Learned estimates of DFT results for possibly hypothetical materials:

According to ML-r2SCAN, the W host with H solute at T = 900 K has a free energy of segregation to grain boundaries of -1.36 eV.
According to ML-r2SCAN, the Ag host with Li solute at T = 550 K has a free energy of segregation to grain boundaries of -0.09 eV.
According to ML-r2SCAN, Mg in Co at 650 K has a free energy of segregation to grain boundaries of -0.52 eV.
At the ML-r2SCAN level, Cr in Ta at 600 K shows a free energy of segregation to grain boundaries of -0.62 eV.